Task: estimate the ML-r2SCAN + SOC result for ScIn3SiPtO10 (space group P21212).
Answer: conduction spin splitting coefficient α 0.0612 eV Å

Q: What does ML-r2SCAN+U shifted to the HSE06 gap give for MgCl2MnAs2O8 (space group P-3)?
A: The refractive index at long wavelengths is 1.69.